{"formula": "TiPd6Ge (titanium palladium germanide)", "sg": "P4/mmm, #123", "xc": "ML-DFT-r2SCAN", "predicted band gap [eV]": 0.00}
{"formula": "Co3AgAl4Ge2", "sg": "P-3m1", "xc": "ML-DFT-r2SCAN", "predicted band gap [eV]": 0.00}